Rough figures, taken from calculations and perturbed at random.

Going by approximate hybrid DFT (HSE06), the binding energy (positive if they attract) (between neutral defects) for Ca incorporated on the Ga sublattice complexed with a Ga vacancy in wurtzite GaN (remark: the host may rearrange around Ca_Ga–v_Ga(0); Ca_Ga–v_Ga can rearrange into a lower defect) should be about 2.17 eV.
In the case of F on O's site next to Y on Al's site in α-Al2O3 (R-3c) (remark: some electrons of F_O–Y_Al(-2) may be the host's own), the transition level above valence band (-1/-2) from approximate DFT (r2SCAN) is about 7.1 eV.
The migration barrier (in all three dimensions) for S migration by the interstitial mechanism in In2O3 (Ia-3, bixbyite, charge +2), according to approximate DFT (r2SCAN), is about 1.47 eV.
The value we adopt for the approximate r2SCAN+rVV10 with HSE06 band edges hole barrier from the lower sheet into the upper of MoSSe on ZrSeS (remark: this method failed a lab check: barrier for holes) is -0.34 eV.
For Sb2Te3(0001) on MoSe2(0001), approximate r2SCAN+rVV10 with HSE06 band edges gives the conduction offset (film less substrate) as -0.02 eV.
[approximate r2SCAN+rVV10 with HSE06 band edges] The valence offset (film less substrate) for InSb(110) on YNiBi(110) is about -0.1 eV.
The approximate hybrid DFT (HSE06) number for the binding energy (positive if they attract) (In_Cd(+1) + In_Cd(+1) + 2 e⁻ → In_Cd–In_Cd(0)) of In on Cd's site next to In on Cd's site in zinc-blende CdTe (F-43m) is about -0.37 eV.
With exchange and correlation described by approximate r2SCAN (VASP, relaxed, spin orbit: False), the shift of the electron barrier for In substituting for Si in atomic plane 3 of the interface between amorphous Ti0.50(Si,Ge)0.50 and Si0.5Ge0.5 (site 2, coordinated by 2 Ge and 2 Si, sample 9) is 0.6 eV.
Here the conduction offset (film less substrate) for GeAsSe(001) on ZnGa2S4(100) is given by approximate r2SCAN+rVV10 with HSE06 band edges as about 0.68 eV.
The approximate DFT (r2SCAN) value of the top of the highest hop in which the guest moves for Al migration by the vacancy mechanism in Mo (Im-3m, bcc, on Mo's site, paired with a vacancy of Mo) is 0.76 eV.
Next is Ge replacing Al or Ga at the interface of Al0.5Ga0.5As grown on GaAs(001) (1.56 x 10^14 cm^-2), where approximate hybrid DFT (HSE06) puts the segregation energy (from the interior of Al0.5Ga0.5As) at 0.1 eV.
For the free energy of segregation to grain boundaries for the Sb impurity in Mo at T = 400 K, the approximate DFT (r2SCAN) value is -1.00 eV.
The hole barrier from the first layer into the second for In0.4375Al0.5625P/In0.3125Al0.6875P on GaAs(001), according to approximate HSE06 + SOC, is 0.0 eV.
Evaluating the metastable transition level below conduction band (+2/+1) for C on P's site next to C on P's site in zinc-blende InP (F-43m) with approximate hybrid DFT (HSE06) gives 0.4 eV.
Result for As in place of P at the interface of In0.5Al0.5P on In0.5Ga0.5P(001) (1.55×10¹⁴ per cm²), approximate DFT (r2SCAN) level, segregation energy (from the interior of In0.5Al0.5P): 0.0 eV.
